# Values estimated by a neural network for possibly hypothetical materials (not calculations)

Within ML-r2SCAN, ScSnZr2O [P4/mmm] is found to have a longitudinal sound speed of 5.09 km/s.
Mn3P2Al2 [C2/m] was studied in ML-r2SCAN, where its longitudinal sound speed equals 6.15 km/s.
CaAl13 [Fm-3c] was studied in ML-r2SCAN, where its longitudinal sound speed equals 6.80 km/s.
Sm2Zr16Si3N15 [P63/mmc] was studied in ML-r2SCAN, where its longitudinal sound speed equals 7.36 km/s.
Within ML-r2SCAN, VCrNbSi [F-43m] is found to have a longitudinal sound speed of 6.92 km/s.
Within ML-r2SCAN+U, Na2CeV7O11F9 [I41/amd] is found to have a longitudinal sound speed of 6.81 km/s.
CaLa2CoHg [P4/mmm] was studied in ML-r2SCAN+rVV10, where its longitudinal sound speed equals 3.29 km/s.
Mg4Nb4AlB4Au3 [P4/mmm] was studied in ML-r2SCAN, where its longitudinal sound speed equals 5.47 km/s.
Within ML-r2SCAN, Ru2TiSi [P4/mmm] is found to have a longitudinal sound speed of 7.16 km/s.
Li2WO4·H2O [P21] was studied in ML-r2SCAN, where its longitudinal sound speed equals 3.68 km/s.
MoCo3Zn2 [P4/mmm] was studied in ML-r2SCAN, where its longitudinal sound speed equals 5.44 km/s.
Within ML-r2SCAN, ordered Hf3.5Zr0.5Zn2In5 [P-62m] is found to have a longitudinal sound speed of 4.16 km/s.
Ag2MnAl3 [R-3m] was studied in ML-r2SCAN, where its longitudinal sound speed equals 5.22 km/s.
Mo3Ge2 [Cmme] was studied in ML-r2SCAN, where its longitudinal sound speed equals 6.07 km/s.
La4CBiSe2 [P2/m] was studied in ML-r2SCAN+rVV10, where its longitudinal sound speed equals 4.20 km/s.
Within ML-r2SCAN, Sr3Mn2N4 [Cmmm] is found to have a longitudinal sound speed of 5.50 km/s.
SrAg2Pt [Cmcm] was studied in ML-r2SCAN, where its longitudinal sound speed equals 3.28 km/s.
Within ML-r2SCAN, Zr6Ti6Sb5P [P-62m] is found to have a longitudinal sound speed of 5.54 km/s.
Within ML-r2SCAN, Gd3Mn2Ag [P4/mmm] is found to have a longitudinal sound speed of 3.37 km/s.
V2MnPd8 [C2/m] was studied in ML-r2SCAN, where its longitudinal sound speed equals 4.95 km/s.
Within ML-r2SCAN, K3CaNp2O9 [P-3m1] is found to have a longitudinal sound speed of 5.32 km/s.
Within ML-r2SCAN, Gd2Pt2In [C2/c] is found to have a longitudinal sound speed of 3.54 km/s.
Within ML-r2SCAN, YAgSeS [Cmm2] is found to have a longitudinal sound speed of 4.40 km/s.
Within ML-r2SCAN, MgAg3 [Pm-3m] is found to have a longitudinal sound speed of 3.86 km/s.
Within ML-r2SCAN, Mg3Sc29Cu7Ni7Pt14 [P1] is found to have a longitudinal sound speed of 4.51 km/s.
Ba4Os6O18F [I23] was studied in ML-r2SCAN, where its longitudinal sound speed equals 5.01 km/s.
ordered Mg0.5Hg0.25Zn0.25Se [I-42m] was studied in ML-r2SCAN+rVV10, where its longitudinal sound speed equals 3.92 km/s.
CaIr3Pt2 [P6/mmm] was studied in ML-r2SCAN, where its longitudinal sound speed equals 4.60 km/s.
Within ML-r2SCAN, ZrW7 [R-3m] is found to have a longitudinal sound speed of 5.10 km/s.
Within ML-r2SCAN, Zr8BiC3S4 [P3121] is found to have a longitudinal sound speed of 6.16 km/s.
Mn5Cd4Co6Se12S8 [Pm] was studied in ML-r2SCAN+U, where its longitudinal sound speed equals 3.91 km/s.
AlCu7Te4Se2 [P-42m] was studied in ML-r2SCAN, where its longitudinal sound speed equals 3.94 km/s.